orthorhombic Ba2ZnBi2(110) contacted by hexagonal PtSb(10-10) was studied in ML-r2SCAN+rVV10 with HSE06 band edges (remark: this method failed a lab check), where its hole barrier equals -0.25 eV. R-3m PtCoO2(0001) on Pnma Sb2S3(101), fit 2 was studied in ML-r2SCAN+rVV10 with HSE06 band edges (remark: this method failed a lab check), where its hole barrier equals 0.72 eV. Within ML-r2SCAN+rVV10 with HSE06 band edges, orthorhombic WO3(100) contacted by monoclinic TaAs2(20-1) (remark: this method failed a lab check) is found to have a hole barrier of 2.89 eV. cubic ScPdSb(100) contacted by δ-NbN(100), coincidence cell 3 was studied in ML-r2SCAN+rVV10 with HSE06 band edges (remark: this method failed a lab check), where its hole barrier equals -0.03 eV. hexagonal AlN(10-10) contacted by tetragonal Ti5Se4(110), coincidence cell 4 was studied in ML-r2SCAN+rVV10 with HSE06 band edges (remark: this method failed a lab check), where its hole barrier equals 3.12 eV. Within ML-r2SCAN+rVV10 with HSE06 band edges, ferroelectric orthorhombic ZrO2(100) contacted by hexagonal ZrB2(10-11) (remark: this method failed a lab check) is found to have a hole barrier of 4.08 eV. tetragonal YPO4(100) contacted by orthorhombic PtSi(100) was studied in ML-r2SCAN+rVV10 with HSE06 band edges (remark: this method failed a lab check), where its hole barrier equals 4.65 eV. hexagonal MoS2(0001) contacted by cubic FeCo(110) was studied in ML-r2SCAN+rVV10 with HSE06 band edges (remark: this method failed a lab check), where its hole barrier equals 0.79 eV. Within ML-r2SCAN+rVV10 with HSE06 band edges, tetragonal Ba3TiS5(001) contacted by fcc Au(110) (remark: this method failed a lab check) is found to have a hole barrier of 1.10 eV. cubic HfO2(110) contacted by tetragonal ZrSiS(001) was studied in ML-r2SCAN+rVV10 with HSE06 band edges (remark: this method failed a lab check), where its hole barrier equals 1.91 eV. trirutile Bi2MgO6(110) contacted by monoclinic TaSb2(001) was studied in ML-r2SCAN+rVV10 with HSE06 band edges (remark: this method failed a lab check), where its hole barrier equals 2.06 eV. Pnma NiSi(111) on R-3m KSmS2(10-14) was studied in ML-r2SCAN+rVV10 with HSE06 band edges (remark: this method failed a lab check; 4f levels left out), where its hole barrier equals 2.24 eV. P-6m2 NbN(10-10) on Pnma CaSc2O4(001) was studied in ML-r2SCAN+rVV10 with HSE06 band edges (remark: this method failed a lab check), where its hole barrier equals 2.86 eV. Within ML-r2SCAN+rVV10 with HSE06 band edges, tetragonal Cu2HgSiTe4(001) contacted by fcc Cu(100) (remark: this method failed a lab check) is found to have a hole barrier of 0.47 eV. Within ML-r2SCAN+rVV10 with HSE06 band edges, cubic CaO(100) contacted by hexagonal LiPd(10-10) (remark: this method failed a lab check) is found to have a hole barrier of 2.81 eV. Im-3m K(111) on P4/nmm Ba2OTe(001), fit 2 was studied in ML-r2SCAN+rVV10 with HSE06 band edges (remark: this method failed a lab check), where its hole barrier equals 2.41 eV. Within ML-r2SCAN+rVV10 with HSE06 band edges, orthorhombic Pb3O4(100) contacted by bcc Ta(100) (remark: this method failed a lab check) is found to have a hole barrier of 1.58 eV. β-TeO3(0001) contacted by cubic CoGa(110) was studied in ML-r2SCAN+rVV10 with HSE06 band edges (remark: this method failed a lab check), where its hole barrier equals 3.20 eV. Pm-3m PdCu3(100) on P-3m1 CaMg2N2(0001) was studied in ML-r2SCAN+rVV10 with HSE06 band edges (remark: this method failed a lab check), where its hole barrier equals 0.99 eV. Fm-3m TiN(100) on P42/mmc PtS(101) was studied in ML-r2SCAN+rVV10 with HSE06 band edges (remark: this method failed a lab check), where its hole barrier equals 0.78 eV. Within ML-r2SCAN+rVV10 with HSE06 band edges, P21/m MoTe2(001) on P213 RuSi(110) (remark: this method failed a lab check) is found to have a hole barrier of 0.32 eV. Within ML-r2SCAN+rVV10 with HSE06 band edges, monoclinic Sb2AsS2(20-1) contacted by fcc Ag(110) (remark: this method failed a lab check) is found to have a hole barrier of 0.31 eV. cubic CdS(100) contacted by tetragonal Ni3P(110) was studied in ML-r2SCAN+rVV10 with HSE06 band edges (remark: this method failed a lab check), where its hole barrier equals 1.54 eV. Within ML-r2SCAN+rVV10 with HSE06 band edges, Immm Ti3B4(001) on P-6m2 InSe(0001), fit 2 (remark: this method failed a lab check) is found to have a hole barrier of 0.56 eV.